ML-r²SCAN predicts that CaGaCdSi (Cmcm) has a volume of 22 Å³ per atom.